* Cs₄VS₅ in C2/m, #12: ML-r2SCAN+D4 estimated band gap 1.0 eV
* AgYW₂O₈ in P1, #1: ML-r²SCAN estimated band gap 2.5 eV
* PtSb₃Pd₂ in Cmmm, #65: ML-r²SCAN estimated band gap 0.0 eV
* Th₄Ni₂C₅ in Pmmm, #47: ML-r²SCAN estimated band gap 0.0 eV
* Y₂Hf₇Ga₃Si₂ in P-1, #2: ML-r²SCAN estimated band gap 0.0 eV
* AuTaSe in C2/m, #12: ML-r2SCAN+rVV10 estimated band gap 0.0 eV
* Sr₂₄La₃CdN₁₂O₂ in P-4m2, #115: ML-r²SCAN estimated band gap 0.0 eV
* AgAuSe in P-42₁m, #113: ML-r²SCAN estimated band gap 0.6 eV
* KHf₄₂Sn₂B₇Sb₁₆ in R3, #146: ML-r2SCAN+rVV10 estimated band gap 0.0 eV
* KGa(SeO₄)₂ in P-3, #147: ML-r²SCAN estimated band gap 4.1 eV
* Sc3CrGa3Al2 in P-62m: ML-r²SCAN estimated band gap 0.0 eV
* Bi2(SO4)3 in R-3c: ML-r²SCAN estimated band gap 4.7 eV
* Sm₃Th₃Zr₂Ni₂Ge₁₀ in Pmmm, #47: ML-r²SCAN (remark: 4f levels left out) estimated band gap 0.0 eV
* Ca₂AlBiSb in P2₁/m, #11: ML-r2SCAN+rVV10 estimated band gap 0.0 eV
* Ca₂GdCoTc₄Ge₅ in Pm, #6: ML-r²SCAN estimated band gap 0.0 eV
* Ca₃Sb₂Se₆ in C2/m, #12: ML-r²SCAN estimated band gap 1.1 eV
* GaScO in C2/m, #12: ML-r²SCAN estimated band gap 0.0 eV
* LiHgPb₂ in P-3m1, #164: ML-r²SCAN estimated band gap 0.0 eV
* LiBC₂O₆ in I-42d, #122: ML-r²SCAN estimated band gap 6.5 eV
* InF₃ in Im-3, #204: ML-r²SCAN estimated band gap 5.1 eV
* CuTiO₂ in Cmcm, #63: ML-r2SCAN+U estimated band gap 0.0 eV
* Sr₃IrAl₃Sn₂ in P-62m, #189: ML-r²SCAN estimated band gap 0.0 eV
* YbMgSc2VPo in Pm: ML-r2SCAN+rVV10 estimated band gap 0.0 eV
* Al2GeSbPd2Pb3 in P-6: ML-r2SCAN+rVV10 estimated band gap 0.0 eV
* NiAgP₃O₉ in P-1, #2: ML-r²SCAN estimated band gap 2.9 eV
* Cu₂PdAl in P4/mmm, #123: ML-r²SCAN estimated band gap 0.0 eV
* Tb₂Au₂In in P4/mbm, #127: ML-r²SCAN (remark: 4f levels left out) estimated band gap 0.0 eV
* SrCa₂Ni in C2/m, #12: ML-r²SCAN estimated band gap 0.0 eV
* BaMg3Ag3Sb5 in P4/nmm: ML-r2SCAN+rVV10 estimated band gap 0.0 eV
* Mn₆Sb₉O₂₅ in Cm, #8: ML-r²SCAN estimated band gap 0.3 eV
* Ti3GeN2 in P63/mmc: ML-r²SCAN estimated band gap 0.0 eV
* P6PtGa in P4/mmm: ML-r²SCAN estimated band gap 0.0 eV